Surrogate-model predictions (not simulated directly)

When Sn(100) on Ta3N5(011) is calculated with ML-r²SCAN+rVV10 (remark: this method failed a lab check), the work of separation is 0.77 J/m².